Predictions of a model fitted to DFT for known or invented materials

| crystal | method | mass density ρm [g/cm³] |
|---|---|---|
| amorphous (TiO2)0.625(Y2O3)0.136(SiO2)0.239 | an ML model of a learned potential | 4.15 |
| amorphous (SiO2)0.835(Y2O3)0.066(TiO2)0.066(La2O3)0.033 | an ML model of a learned potential | 2.79 |
| amorphous Sr46Si34Ta20 oxide | an ML model of a learned potential | 4.64 |
| amorphous (GeO2)0.824(Al2O3)0.1(Y2O3)0.076 | an ML model of a learned potential | 3.61 |
| amorphous Ge40Se43S17 (at.%) | an ML model of a learned potential | 4.05 |
| amorphous La0.64Si0.36O1.22N0.31 | an ML model of a learned potential | 5.27 |
| amorphous Si47Se46S7 (at.%) | an ML model of a learned potential | 3.02 |
| amorphous Al58Sc37Ti5 oxynitride with 28% N | an ML model of a learned potential | 3.39 |
| amorphous Ge32As19Se49 (at.%) | an ML model of a learned potential | 4.42 |
| amorphous La46Sb42Al12 oxide | an ML model of a learned potential | 5.20 |
| amorphous As48Sb12Se7S33 (at.%) | an ML model of a learned potential | 3.93 |
| amorphous Ga5Si3Te60Se32 (at.%) | an ML model of a learned potential | 5.17 |
| amorphous Si0.46La0.37Sc0.17O1.03N0.46 | an ML model of a learned potential | 4.52 |
| amorphous Si64Ta36 oxynitride with 8% N | an ML model of a learned potential | 4.03 |
| amorphous SiO2–TiO2 (78 mol% SiO2, 22 mol% TiO2) | an ML model of a learned potential | 2.39 |
| amorphous Ta31Se69 (at.%) | an ML model of a learned potential | 5.41 |